Surrogate-model predictions

compound; method; remark; interfacial work of separation [J/m^2]
MgWO4(−111) (wolframite type) covered by Sr(111); ML-r²SCAN+rVV10; this method failed a lab check: a work of adhesion's change between two substrates; 1.32
CdBr2(0001)/FeAs2(001); ML-r²SCAN+rVV10; -; 0.36
CoAl2O4(110)/Ge(110); ML-r²SCAN+rVV10; -; 1.43
NbC(001) (rock salt type) covered by V(110); ML-r²SCAN+rVV10; this method has passed no lab check, and failed one on pairs that react; 4.36
Ca(001) on TiSi(210) (FeB structure); ML-r²SCAN+rVV10; this method has passed no lab check, and failed one on pairs that react; 1.78
P213 CoSi(110) on Pa-3 PdSb2(110); ML-r²SCAN+rVV10; -; 2.26
Pm-3m TbHg(100) on Pnma Sr2Sn(100); ML-r²SCAN+rVV10; this method failed a lab check: work of separation; 1.36
P4/mmm TiAl(101) on P6/mmm YB2(10-11); ML-r²SCAN+rVV10; -; 3.12